Estimates for ideal, clean interfaces

* CaF₂ (110) on an InVO₄ (011) substrate: estimated r2SCAN+rVV10 interface separation energy 0.54 J m-2